* amorphous Ge21S13Se66: ML-r2SCAN+D3 (remark: a learned potential made the glass) formation energy per atom -0.11 eV/atom